ML estimates (not calculations).

When AlAs0.3125Sb0.6875/GaAs0.0625Sb0.9375 on In0.9375Al0.0625As(110) is calculated with ML-HSE06+SOC (remark: this method failed a lab check), the valence-band offset (AlAs0.3125Sb0.6875 minus GaAs0.0625Sb0.9375) is -0.60 eV.
When the (130) facet of orthorhombic SrRbBr3 (Cmcm, No. 63) is calculated with ML-r2SCAN+rVV10, the ionization potential (IP) is 6.17 eV.
We ran ML-r2SCAN+rVV10 on amorphous Ti55Si33Ta12 oxide (remark: a learned potential made the glass) and found that its E_form is -3.12 eV atom⁻¹.
We ran ML-HSE06 on monoclinic ZnSBr2 (C2, No. 5) and found that its estimated E_gap is 3.74 eV.
We ran ML-HSE06 on W_{Ta} in monoclinic yttrium orthotantalate (C2/c, No. 15) (remark: further charges may be stable) and found that its (+/0) defect level above the top of the valence band is 3.81 eV.
We ran ML-r2SCAN on manganese dissolved at low concentration in β-cobalt metal and found that its enthalpy of solution from the pure element is 0.11 eV.
We ran ML-r2SCAN on the (100) surface of TiNiAg (Pnma) and found that its work function is 4.03 eV.
We ran ML-r2SCAN+rVV10 on Bi3GaTe4 (P21) and found that its heat of formation is -0.18 eV atom⁻¹.
When Pnma TlF3(101) on P63/mmc WSe2(0001), fit 2 is calculated with ML-r2SCAN+rVV10 (remark: this method failed a lab check), the work per unit area to separate the interface into two free surfaces is 0.40 J m⁻².
When monoclinic SnHfO4 (P2/c, No. 13) is calculated with ML-PBE0, the electronic contribution to the dielectric constant is 3.96.
We ran ML-r2SCAN on the (111) facet of orthorhombic AuEuOSe (Cmme, No. 67) and found that its γ_surf is 0.56 J m⁻².
We ran ML-r2SCAN on orthorhombic SnBa2 (Pnma, No. 62) (remark: without LO-TO splitting) and found that its top zone-centre optical mode is 117 cm⁻¹.
When SrO-terminated SrTiO3 (001) covered by Hf (0001) is calculated with ML-r2SCAN+rVV10 with HSE06 band edges, the n-type Schottky barrier is 0.00 eV.
When amorphous Fe44Co44Ti12 alloy (at.%) is calculated with ML-r2SCAN (remark: a learned potential made the glass), the E_form is 0.01 eV atom⁻¹.
We ran ML-r2SCAN+rVV10 on triclinic K2In2Sn7GePbS14 (P-1, No. 2) (at 300 K) and found that its isotope-pure lattice thermal conductivity (LTC) is 0.64 W/(m K).
We ran ML-r2SCAN on selenium dissolved at low concentration in cubic iridium (Fm-3m, No. 225) and found that its enthalpy of solution from the pure element is 2.83 eV.
When H_{i} in rhombohedral InCdPSe (R3m, No. 160) is calculated with ML-HSE06 (remark: further charges may be stable), the (+/0) defect level above the top of the valence band is 1.36 eV.
We ran ML-r2SCAN on crystalline WTcC2/HfO2, with 4.5 O/nm² at the interface (remark: a learned potential made the glass; this method failed a lab check) and found that its effective metal work function is 4.61 eV.
When SrAg6O4 (Pnna) is calculated with ML-r2SCAN, the electron effective mass m* is 1.02 m0.
We ran ML-r2SCAN on the (3-1-21) facet of trigonal CaGeSeO6 (P-31c, No. 163) and found that its ionization potential (IP) is 7.05 eV.
When the (11-20) facet of hexagonal beryllium monosulfide (P63mc, No. 186) is calculated with ML-RPBE, the RPBE adsorption energy of CO is -0.41 eV.
We ran ML-r2SCAN with HSE06 band edges on Mg on Ge's site in Mg9Tl2Ge3O16 (P4/nmm) (in the growth that favours it most) (remark: further charges may be stable) and found that its formation energy with the Fermi level at midgap is 1.13 eV.
When hexagonal PtAg3SbTe4 (P63/mmc, No. 194) is calculated with ML-r2SCAN+rVV10, the estimated E_gap is 0.00 eV.
When the (001) facet of tetragonal Ni2PuGe2 (I4/mmm, No. 139) is calculated with ML-r2SCAN, the O adsorption energy (r2SCAN) is -1.89 eV.